Surrogate-model predictions for possibly hypothetical materials

According to ML-GW (G0W0 from r2SCAN), La₁₆Te₇SO₁₆ in P-1, #2 has a predicted band gap of 2.95 eV.
According to ML-HSE06, CaHfMgSc3AgTe9 in I222 has a predicted band gap of 0.95 eV.
According to ML-HSE06, TlVHI₆ in Pmna, #53 has a predicted band gap of 0.86 eV.
According to ML-HSE06, Ba₂VCu₃Se₇S in Immm, #71 has a predicted band gap of 0.00 eV.
According to ML-HSE06, KLi₃H₂IF₃ in P2₁/c, #14 has a predicted band gap of 5.66 eV.
According to ML-HSE06, the protactinium zirconium selenide PaZr₃Se₆ in C2/m, #12 has a predicted band gap of 0.00 eV.
At the ML-HSE06 level, Cs₂SiB₄S₉ in C2, #5 shows a predicted band gap of 3.69 eV.
According to ML-DD-r2SCANH with spin-orbit coupling, the rubidium magnesium sulfide RbMg₃S₂ in C2/m, #12 has a predicted band gap of 1.48 eV.